# Values estimated by a neural network for possibly hypothetical materials (not simulated directly)

Task: estimate the ML-r2SCAN+U+rVV10 shifted to the HSE06 gap result for C6H12MnO14P2 (P-1).
Answer: constringence 37.0

Q: What does ML-r2SCAN shifted to the HSE06 gap give for Cs3Cd2F7 (cesium cadmium fluoride) (I4/mmm)?
A: The constringence is 73.

Q: What does ML-r2SCAN+rVV10 shifted to the HSE06 gap give for Rb2ZnBr4 (P21/c)?
A: The constringence is 35.3.

Q: What does ML-r2SCAN+U shifted to the HSE06 gap give for Mn2ZrF8·6H2O (C2/c)?
A: The constringence is 72.

Q: What does ML-r2SCAN+rVV10 shifted to the HSE06 gap give for Mo3I4Br8O3 (P2_1/c)?
A: The constringence is 5.40.

Q: What does ML-r2SCAN shifted to the HSE06 gap give for Fr2Na6TiPoO8 (P-1)?
A: The constringence is 21.9.

Task: estimate the ML-r2SCAN+U shifted to the HSE06 gap result for K2Cr(SO4)F3 (Pbcn).
Answer: constringence 67

Q: What does ML-r2SCAN+rVV10 shifted to the HSE06 gap give for Ra3Se4I2 (C2/c)?
A: The constringence is 10.3.